Machine-learning estimates, not calculations

P4/nmm HfSiS(001) on P4/mbm Nb3Si2(100)
functional: ML-estimated r²SCAN+rVV10
work of separation W$_{sep}$: 1.99 J m-2

Ag(001) on LaOBr(001) (matlockite structure)
functional: ML-estimated r²SCAN+rVV10
remark: this method failed a lab check: a work of adhesion's change between two substrates
work of separation W$_{sep}$: 0.43 J m-2

Pm-3m LaSn3(100) on I41/amd Mo2N(001)
functional: ML-estimated r²SCAN+rVV10
work of separation W$_{sep}$: 2.17 J m-2

orthorhombic BaB$_2$Se$_6$(001)/palmierite-type strontium orthovanadate (01$\bar{1}$2) interface
functional: ML-estimated r²SCAN+rVV10
work of separation W$_{sep}$: 0.41 J m-2

C2/m Ni3Sn4(100) on I-42d MgGeP2(001)
functional: ML-estimated r²SCAN+rVV10
remark: this method failed a lab check: work of separation
work of separation W$_{sep}$: 2 J m-2

Pm-3m Cu3Au(111) on I4/mmm MoSi2(110)
functional: ML-estimated r²SCAN+rVV10
work of separation W$_{sep}$: 3.21 J m-2

cubic yttrium dodecaboride (100)/face-centered cubic aluminum(100) interface
functional: ML-estimated r²SCAN+rVV10
work of separation W$_{sep}$: 3 J m-2

Fm-3m YSb(100) on Pnnm RuSb2(110)
functional: ML-estimated r²SCAN+rVV10
remark: this method failed a lab check: work of separation
work of separation W$_{sep}$: 0.79 J m-2

body-centered cubic molybdenum(111)/cubic thorium dioxide (111) interface
functional: ML-estimated r²SCAN+rVV10
remark: this method failed a lab check: work of separation
work of separation W$_{sep}$: 1.48 J m-2

D03 LaMg$_3$(111)/CsCl-type VTc(110) interface
functional: ML-estimated r²SCAN+rVV10
work of separation W$_{sep}$: 2.81 J m-2

orthorhombic RuGa$_2$(010)/γ-KNO$_3$(11$\bar{2}$0) interface
functional: ML-estimated r²SCAN+rVV10
work of separation W$_{sep}$: 0.53 J m-2

CsCl-type ErMg(111)/tetragonal CuAu(101) interface
functional: ML-estimated r²SCAN+rVV10
work of separation W$_{sep}$: 2.97 J m-2